yttrium oxide (C2/m), Ni at the Y position (NiY), in the growth that favours it most by ML-r2SCAN with HSE06 band edges (remark: further charges may be stable) -> formation energy with Fermi level in mid gap 0.9 eV
InxGa1−xSb (x = 0.625)/HgxMg1−xTe (x = 0.5625) interface on CdTe(001) by ML-HSE06 + SOC (remark: this method failed a lab check) -> hole barrier from the first layer into the second 0.7 eV